# Output of a DFT surrogate for possibly hypothetical materials (not first-principles results)

According to ML-r2SCAN, HfScMn₂Al₈Pt in P6̄2m, no. 189 has a shear modulus G of 74 GPa. At the ML-r2SCAN level, Sn₃Pd₄Al₂ in C2/m, no. 12 shows a shear modulus G of 37 GPa.